Surrogate-model predictions

AuZn(100) on Au(111) was studied in ML-predicted r2SCAN+rVV10, where its work of separation equals 2.59 J/m².